# Properties predicted by machine learning for materials that may not exist

Immm Nb3B4(001) on P4/nmm Ba2OTe(001) by ML-r2SCAN+rVV10 with HSE06 band edges (remark: this method failed a lab check) -> n-type barrier height -0.08 eV
film of In(101) on rhombohedral oxyfluoride-structured YOF(0001) by ML-r2SCAN+rVV10 with HSE06 band edges -> n-type barrier height 2.67 eV
non-crystalline Sr0.79Li0.21O0.895 by ML-r2SCAN with HSE06's shift (remark: a learned potential made the glass; this method failed a lab check) -> estimated Tauc gap 3.75 eV
BiGeBO5 (P3_1, No. 144) by ML-DFT-r2SCAN -> static dielectric constant κ 17.7
C6H20I4N2O2Pb (P2_1/c, No. 14) by ML-DFT-r2SCAN -> isotopically pure average lattice thermal conductivity at 300 K (r2SCAN, BTE) 0.80 W/(m·K)
Zn5Rh6Zr (Cmmm, No. 65) by ML-r2SCAN, quasi-harmonic to first order -> αV/3 at 300 K (r2SCAN) 10.6 ppm/K
SrBa3Sb2O9 (P6_3/m, No. 176) by ML-DFT-r2SCAN -> electron band mass 0.44 m₀
(011) Rh3Ir3B2 surface (P2_1, No. 4) by ML-DFT-r2SCAN -> NH3 adsorption energy (r2SCAN) -1.38 eV
PtNiO3 (P-1, No. 2) by ML-r2SCAN+U and HSE06 -> static dielectric constant κ 10.3
InCd2PS2 (C2/m, No. 12) by ML-r2SCAN+rVV10 -> bulk modulus K 57 GPa
LaAl0.5Sc0.5O3–AgNbO3 heterointerface, (001) orientation, at the in-plane lattice constant of PbHfO3 by an ML model of a dielectric-dependent hybrid+SOC (remark: this method failed a lab check) -> valence band offset of LaAl0.5Sc0.5O3 with respect to AgNbO3 -0.85 eV
Rb2SiBr6 (Fm-3m, No. 225) by ML-r2SCAN+rVV10 -> heat of formation -1.38 eV/atom
(10-10) SnIrCa surface (P-62m, No. 189) by ML-DFT-r2SCAN -> work function 3.06 eV
amorphous Si62Al26Mg12 oxide by an ML model of a learned potential -> mass per unit volume 2.39 g/cm^3
GaSiPO6 (P42nm) by ML-DFT-HSE06 -> estimated band gap Eg 5.86 eV
(010) RhInCa2O6 surface (P2_1/c, No. 14) by ML-r2SCAN+rVV10 -> ionization potential 5.67 eV